# Machine-learning estimates for possibly hypothetical materials

SrGa2Ge2O8 [P21/c], Si on Ga's site by ML-r²SCAN with HSE06 band edges (remark: further charges may be stable) → charge-state transition level (0/+) referenced to the VBM 4.87 eV
MnAl4CdAs4Se6 [Pcca], boron in an interstitial position, growth conditions giving the lowest defect formation energy by ML-r²SCAN+rVV10 with HSE06 band edges (remark: further charges may be stable) → energy of defect formation with the Fermi level at the gap centre 3.17 eV
CaZnCO4 [Imma], (110) surface, from the bulk band edges by ML-HSE06 → ionization potential (IP) 6.61 eV
Sr2GeP2 (001) [P21/c], from the bulk band edges by ML-HSE06 → ionization potential (IP) 3.68 eV
amorphous Si94Co6 oxynitride with 66% N by ML-r2SCAN (remark: a learned potential made the glass) → total dielectric constant (electronic + ionic) 7.41
V2AlC on 4H-SiC(0001) by ML-r²SCAN with HSE06 band edges (remark: this method failed a lab check) → n-type Schottky barrier 0.50 eV
manganese germanide MnGe3 [P-4m2], neutral germanium vacancy defect, in the germanium-rich limit by ML-r2SCAN → energy of formation 0.86 eV
BeZnSi2As4 [I-4], sodium incorporated on the zinc sublattice, growth conditions giving the lowest defect formation energy by ML-r²SCAN with HSE06 band edges (remark: further charges may be stable) → energy of defect formation with the Fermi level at the gap centre 1.43 eV